monoclinic CuSeO4 (copper selenate) [C2/c, no. 15], (021) slab by ML-DFT (r2SCAN) -> estimated gap at face 1.21 eV
monoclinic Cr2Se3 (chromium(III) selenide) [P21/c, no. 14], (021) slab by ML-r²SCAN+rVV10 -> estimated gap at face 0.22 eV
rhombohedral Fe1 Ga1 O3 [R-3, no. 148], (0001) slab by ML-DFT (r2SCAN) -> estimated gap at face 2.31 eV
orthorhombic Cu2 O5 Zn3 [Immm, no. 71], (011) slab by ML-DFT (r2SCAN) -> estimated gap at face 0.44 eV
tetragonal Ba1 Ho2 O5 Pd1 [P4/mbm, no. 127], (100) slab by ML-DFT (r2SCAN) (remark: 4f levels left out) -> estimated gap at face 2.23 eV
GdTe2O5 [Pbam], (100) surface by ML-r²SCAN+U -> estimated gap at face 1.80 eV
orthorhombic Cl2 Li5 N1 [Immm, no. 71], (100) slab by ML-DFT (r2SCAN) -> estimated gap at face 2.15 eV
monoclinic InTe (indium monotelluride) [C2/m, no. 12], (001) slab by ML-r²SCAN+rVV10 -> estimated gap at face 1.09 eV
orthorhombic Cd2 O3 Zn1 [Imm2, no. 44], (011) slab by ML-DFT (r2SCAN) -> estimated gap at face 0.16 eV
rhombohedral MgGeF6 (magnesium hexafluorogermanate) [R-3, no. 148], (01-12) slab by ML-DFT (r2SCAN) -> estimated gap at face 6.33 eV
CdSeO4 [Cmcm], (110) surface by ML-DFT (r2SCAN) -> estimated gap at face 2.15 eV
orthorhombic MgSO4 (magnesium sulfate) [Cmcm, no. 63], (011) slab by ML-DFT (r2SCAN) -> estimated gap at face 5.91 eV